Predictions of a model fitted to DFT for possibly hypothetical materials (not first-principles results)

Crystal & Method & Remark & Formation energy [eV atom⁻¹] \\
\hline
non-crystalline SiCaYO$_{x}$ (Si:Ca:Y = 69:24:7) & ML-r²SCAN+rVV10 & a learned potential made the glass & -3.14 \\
non-crystalline Ga–Ge–Te (27 at.% Ga, 42 at.% Ge and 31 at.% Te) & ML-r²SCAN+rVV10 & a learned potential made the glass & -0.04 \\
non-crystalline TeAlO$_{x}$ (Te:Al = 71:29) & ML-r²SCAN+rVV10 & a learned potential made the glass & -1.61 \\
non-crystalline Ti–Te–S (7 at.% Ti, 10 at.% Te and 83 at.% S) & ML-r²SCAN+rVV10 & a learned potential made the glass & -0.08 \\
non-crystalline Ga–Te–Se (9 at.% Ga, 72 at.% Te and 19 at.% Se) & ML-r²SCAN+rVV10 & a learned potential made the glass & -0.02 \\
non-crystalline Ga–As–Te–Se (13 at.% Ga, 67 at.% As, 17 at.% Te and 3 at.% Se) & ML-r²SCAN+rVV10 & a learned potential made the glass & -0.01 \\
non-crystalline Ge–As–Te–S (5 at.% Ge, 44 at.% As, 36 at.% Te and 15 at.% S) & ML-r²SCAN+rVV10 & a learned potential made the glass & 0.06 \\
non-crystalline TiHfMgO$_{x}$ (Ti:Hf:Mg = 57:30:13) & ML-r²SCAN+rVV10 & a learned potential made the glass & -3.41 \\
amorphous Ta97Ge3 oxide & ML-r²SCAN+rVV10 & a learned potential made the glass & -2.99 \\
amorphous Sr35Ge11Se54 & ML-r²SCAN+rVV10 & a learned potential made the glass & -1.33 \\
a-GaB (atomic ratio Ga:B = 90:10, 3.399 g/cc) & ML-r²SCAN+rVV10 & a learned potential made the glass & 0.30 \\
non-crystalline HfPbO$_{x}$ (Hf:Pb = 92:8) & ML-r²SCAN+rVV10 & a learned potential made the glass & -3.60 \\
non-crystalline Mo–Si–C–O (13 at.% Mo, 24 at.% Si, 48 at.% C and 15 at.% O, 2.018 g/cc) & ML-r²SCAN+rVV10 & a learned potential made the glass & -0.19 \\
non-crystalline Zr–B–N (9 at.% Zr, 61 at.% B and 30 at.% N) & ML-r²SCAN & a learned potential made the glass & -0.68 \\
non-crystalline AlMgZrO$_{x}$ (Al:Mg:Zr = 62:24:14) & ML-r²SCAN+rVV10 & a learned potential made the glass & -3.24 \\
non-crystalline boron lutetium oxide (Lu/(B+Lu) = 0.37) & ML-r²SCAN+rVV10 & a learned potential made the glass & -3.06 \\
amorphous Sb50Sn42In8 oxide & ML-r²SCAN+rVV10 & a learned potential made the glass & -1.62 \\
amorphous As22Se78 & ML-r²SCAN+rVV10 & a learned potential made the glass & 0.03 \\
amorphous Ge51Sn38Se6Zr5 oxide & ML-r²SCAN+rVV10 & a learned potential made the glass & -1.76 \\
non-crystalline Ge–Sb–Te–Se (35 at.% Ge, 14 at.% Sb, 48 at.% Te and 3 at.% Se) & ML-r²SCAN+rVV10 & a learned potential made the glass & 0.05 \\
amorphous Ni75Y25 & ML-r²SCAN & a learned potential made the glass & -0.21 \\
non-crystalline YSiHfLuO$_{x}$ (Y:Si:Hf:Lu = 40:24:19:17) & ML-r²SCAN+rVV10 & a learned potential made the glass & -3.62 \\
non-crystalline Si-La-O-N (cation ratio Si:La = 93:7, N/(N+O) = 0.87) & ML-r²SCAN+rVV10 & a learned potential made the glass & -1.35 \\
non-crystalline Ge–As–Te (15 at.% Ge, 10 at.% As and 75 at.% Te) & ML-r²SCAN+rVV10 & a learned potential made the glass & 0.09 \\